# Values estimated by a neural network for materials that may not exist (not first-principles results)

With ML-r2SCAN with HSE06 band edges, we obtain for tantalum/3C-SiC(100) (remark: this method failed a lab check) an electron barrier of 0.27 eV.
With ML-r2SCAN+rVV10, we obtain for the (010) surface of RuSiON5H12F7 [Pc] a surface energy of 0.25 J/m2.
With ML-DFT-HSE06, we obtain for SrTi11O20 [P-3] a predicted band gap of 1.08 eV.
Calculations on amorphous aluminum barium oxide (Al0.57Ba0.43O1.285) with ML-r2SCAN+rVV10 (remark: a learned potential made the glass) yield a Young's modulus of 65 GPa.
With ML-DFT-r2SCAN, we obtain for Mg10Sc5Zn15Rh6 [P42/mcm] a plasma frequency of 3.47 eV.
With ML-DFT-r2SCAN, we obtain for NiRu deposited on a-HfSiO4 (remark: a learned potential made the glass; this method failed a lab check) an effective work function of 4.60 eV.
Calculations on Mn3Si2Sb6Se6S12 [C2/m] with ML-r2SCAN+rVV10 yield a bulk modulus of 30.3 GPa.
With ML-r2SCAN with HSE06 band edges, we obtain for Rh2Ge on Si(001), with segregated Te (remark: this method failed a lab check) an electron barrier of 0.47 eV.
Calculations on LaPtSb [Fmmm] with ML-DFT-HSE06 yield a predicted band gap of 0.00 eV.
Calculations on monoclinic Ag2SiS3(001) contacted by cubic niobium-tin(100) with ML-r2SCAN+rVV10 with HSE06 band edges (remark: this method failed a lab check) yield an electron barrier of 1.06 eV.
With ML-DFT-HSE06, we obtain for a-Se-As-Ga-Sb-Te (35 at.% As, 9 at.% Ga, 7 at.% Sb and 4 at.% Te, balance Se) (remark: a learned potential made the glass) a predicted gap without tail states of 1.93 eV.
Calculations on Hf3RhC2 [P422] with ML-DFT-r2SCAN yield a phonon-limited resistivity at 300 K of 39.6 μΩ cm.
Calculations on Co-Nb metallic glass (24 at.% Nb, balance Co) with ML-DFT-r2SCAN (remark: a learned potential made the glass) yield a density of 8.91 g/cm³.
With an ML model of a dielectric-dependent hybrid + spin-orbit coupling, we obtain for the PbZrxTi1−xO3 (x = 0.5)/potassium niobate heterojunction grown on KTaO3(001) (remark: this method failed a lab check) a hole barrier from the first layer into the second of 0.87 eV.
Calculations on bilayer TiAsS3 with ML-r2SCAN+rVV10 (remark: this method failed a lab check) yield a work of separation of 0.304 J/m².
Calculations on In0.8125Al0.125Ga0.0625As/Hg0.625Mg0.375Se0.75Te0.25 on GaSb(001) with ML-HSE06 + spin-orbit coupling (remark: this method failed a lab check) yield a hole barrier from the first layer into the second of 0.32 eV.
Calculations on AsH6PdPt6Au3 [Amm2] with ML-DFT-r2SCAN yield an energy of formation of -0.02 eV/atom.
With ML-DFT-r2SCAN, we obtain for the (112) surface of Rb3W2N5 [I41] an ionization energy of 3.10 eV.
With ML-DFT-r2SCAN, we obtain for Se/Sn site exchange in Nb6SnSe [Pmma] (charge: 0) an energy to exchange two nearby atoms of 0.77 eV.
With ML-DFT-r2SCAN, we obtain for amorphous La52Al28Si14Ta6 oxide (remark: a learned potential made the glass) a formation energy of -3.44 eV/atom.
Calculations on monolayer SnS on HfSiS with ML-r2SCAN+rVV10 yield a unrelaxed work of separation of 0.35 J/m².
Calculations on a neutral oxygen vacancy defect in Ra2LaRuO6 [Fm-3m] (O-rich conditions) with ML-DFT-r2SCAN yield a defect formation energy of 4.20 eV.
Calculations on a (010)-oriented Ba2Ga2O5 surface [Pbca] (from the bulk band edges) with ML-DFT-r2SCAN yield an ionization energy of 3.74 eV.
Calculations on Be2Al3As3Te2 [R3m] with ML-r2SCAN+rVV10 yield a mean lattice thermal conductivity with one isotope of each element at 300 K by the Boltzmann equation in r2SCAN of 46 W/(m K).